Source of all values: a machine-learned model estimating the named method's output, not calculations or measurements. Some random noise has been added.

For the relaxed work of separation (impurity left on the energetically preferred surface) for the Os(0001)/Nb2O5(111) (B-type pentoxide structure) interface after the addition of 11.9 Cl atoms per square nanometre (remark: not checked against measurements), the ML-estimated r2SCAN value is 0.12 J/m2.
Entry for an extra Pd atom between lattice sites at the interface of Si(110) with an overlayer of Zr3Au (remark: an idealized interface): ML-estimated r2SCAN interface segregation energy (lowest-energy interface site minus semiconductor bulk site) = -2.2 eV.
Based on ML-estimated HSE06, the binding energy (separated minus paired, all defects neutral) for an extra Na atom between lattice sites as a nearest neighbour of a single Na interstitial in AlN (P63mc) is estimated at 2.12 eV.
The predicted segregation energy (dopant energy at the best interface site minus that inside the semiconductor) for an interface between amorphous HfSiO4 and Si(001) containing the Mg_Si substitutional defect (remark: an idealized interface; a learned potential made the glass), using ML-estimated r2SCAN, is -0.7 eV.
Within ML-estimated r2SCAN+rVV10, the work of separation (relaxed separated slabs minus the joined interface, per unit area, with the impurity on its preferred side) for Rh(111) on antifluorite-type Li2O(111) with Ti at 0.23 monolayer coverage trapped beneath the film (remark: this method failed a lab check: a work of adhesion's change between two substrates) comes to 2.10 J/m².
Note on the complex formed when a single H interstitial joins a complex of one vacancy and one Bi on adjoining lattice sites in germanium: neutral-interstitial binding energy with ML-estimated HSE06 is 1.92 eV.
The entry for a layer of Ni(111) on a substrate of baddeleyite-type HfO2(001) with Cr at 12.6 atoms per nm² sandwiched between them (remark: this method failed a lab check: a work of adhesion's change between two substrates) records the ML-estimated r2SCAN+rVV10 film-substrate work of separation (including relaxation, with the impurity remaining on the surface where it is more stable) as 2.1 J/m².
ML-estimated HSE06 binding energy (separated minus paired, all defects neutral) for the nearest-neighbour configuration of substitutional H on the O site and a single Mo atom replacing Y in Y2O3 (Ia-3): -0.1 eV.
Within the ML-estimated r2SCAN approximation, the relaxed separation work (lower of the values for leaving the impurity on the film or on the substrate) for wolframite-type MgWO4(010) covered first with N at a dose of 7.3e14 cm^-2 and then with Co(0001) (remark: not checked against measurements) takes the value 0.15 J/m2.
The ML-estimated HSE06 functional places the neutral complex binding energy for one N atom in an interstitial position and a substitutional Si atom side by side in Ge at 0.8 eV.
